ML-DD-RSH-CAM gives a Sn-on-Se substitution in SeO2 (selenium dioxide) [C2/c, no. 15] (remark: further charges may be stable) an acceptor level (1−/0) above Ev of 3.5 eV.
ML-r2SCAN with HSE06 band edges predicts that antisite Ni on the Cu sublattice in CuNiO2 [P6_3/mmc, no. 194] (remark: further charges may be stable) has an acceptor level (1−/0) above Ev of 1.5 eV.
ML-HSE06 hybrid DFT gives Ti on Ta's site in Ba2ScTaO6 [Fm-3m] (remark: further charges may be stable) an acceptor level (1−/0) above Ev of 0.7 eV.
ML-HSE06 hybrid DFT gives a missing Se atom in Ag2SnSeS2 [Imm2, no. 44] (remark: further charges may be stable) an acceptor level (1−/0) above Ev of 0.8 eV.
ML-r2SCAN with HSE06 band edges gives an In-on-Ru substitution in Ru3Al2Si3 [P-1, no. 2] (remark: further charges may be stable) an acceptor level (1−/0) above Ev of 0.1 eV.
ML-HSE06 hybrid DFT gives a Fe-on-Au substitution in BiAuSnTe3 [P2_1/m, no. 11] (remark: further charges may be stable) an acceptor level (1−/0) above Ev of 0.6 eV.
ML-r2SCAN with HSE06 band edges predicts that a Mn-on-Sb substitution in double perovskite Sr2YSbO6 (remark: further charges may be stable) has an acceptor level (1−/0) above Ev of 1.3 eV.
ML-HSE06 hybrid DFT gives Si on B's site in BN [P63/mmc] (remark: further charges may be stable) an acceptor level (1−/0) above Ev of 3.6 eV.
ML-r2SCAN+rVV10 with HSE06 band edges predicts that a missing Se atom in Hg3Al2Se6 [C2, no. 5] (remark: further charges may be stable) has an acceptor level (1−/0) above Ev of 1.5 eV.
ML-HSE06 hybrid DFT gives Ga on Cd's site in Cu2CdGeSe2S2 [C2] (remark: further charges may be stable) an acceptor level (1−/0) above Ev of 1.4 eV.
ML-HSE06 hybrid DFT predicts that Li on Zn's site in Zn2TeSe [I-42d] (remark: further charges may be stable) has an acceptor level (1−/0) above Ev of 0.1 eV.
ML-r2SCAN+rVV10 with HSE06 band edges predicts that Li on Cd's site in CdZn3Te4 [P-43m] (remark: further charges may be stable) has an acceptor level (1−/0) above Ev of 0.1 eV.
ML-HSE06 hybrid DFT gives a missing In atom in Ag2InGaTe4 [I-4, no. 82] (remark: further charges may be stable) an acceptor level (1−/0) above Ev of 0.2 eV.
ML-HSE06 hybrid DFT predicts that a N-on-O substitution in Zn2WO4 [C2/c, no. 15] (remark: further charges may be stable) has an acceptor level (1−/0) above Ev of 0.1 eV.
ML-HSE06 hybrid DFT gives an Al-on-Ge substitution in Mg2SnGeN4 [Pmn2_1, no. 31] (remark: further charges may be stable) an acceptor level (1−/0) above Ev of 0.7 eV.
ML-r2SCAN with HSE06 band edges gives Te on F's site in Cs2GeF6 [P-3m1] (remark: further charges may be stable) an acceptor level (1−/0) above Ev of 5.6 eV.
ML-HSE06 hybrid DFT predicts that a missing Pb atom in TiPb3O8 [Immm, no. 71] (remark: further charges may be stable) has an acceptor level (1−/0) above Ev of 1.3 eV.
ML-HSE06 hybrid DFT gives N on Te's site in Cu2MgSnTe4 [I-42m] (remark: further charges may be stable) an acceptor level (1−/0) above Ev of 0.0 eV.
ML-HSE06 hybrid DFT predicts that a N-on-O substitution in Ba6GeV4O18 [R-3m, no. 166] (remark: further charges may be stable) has an acceptor level (1−/0) above Ev of 2.1 eV.
ML-HSE06 hybrid DFT predicts that a missing Rb atom in RbHo3Ge2O8F2 [C2/c, no. 15] (remark: further charges may be stable; 4f levels left out) has an acceptor level (1−/0) above Ev of 0.9 eV.
ML-HSE06 hybrid DFT predicts that interstitial H in BiCuW2O8 [P-1, no. 2] (remark: further charges may be stable) has an acceptor level (1−/0) above Ev of 2.1 eV.
ML-r2SCAN with HSE06 band edges gives a Li-on-Sr substitution in ordered Sr0.2Ca0.8O [C2/m, no. 12] (remark: further charges may be stable) an acceptor level (1−/0) above Ev of 0.9 eV.
ML-HSE06 hybrid DFT gives a N-on-Te substitution in BaCuScTe2Se [Cmcm, no. 63] (remark: further charges may be stable) an acceptor level (1−/0) above Ev of 0.0 eV.
ML-HSE06 hybrid DFT gives a S-on-F substitution in BaGa(BO3)F2 [P6_3/m, no. 176] (remark: further charges may be stable) an acceptor level (1−/0) above Ev of 3.0 eV.